Q: What does ML-r²SCAN+rVV10 give for triclinic Mn₅Nb₂Cu₆Cl₃₀ in P1?
A: The formation energy is -1.25 eV atom⁻¹.

Task: estimate the ML-r2SCAN result for trigonal Ti₃NbAu₈ in P3m1.
Answer: formation energy -0.27 eV atom⁻¹